Estimates, from a fitted model

Keep in mind that the ML-estimated linear expansion coefficient of BaAl2GeSe6 is 6.4 10⁻⁶/K.
Cl1 Sb1 Te1 (RT): ML-estimated band gap = 1.3 electron volts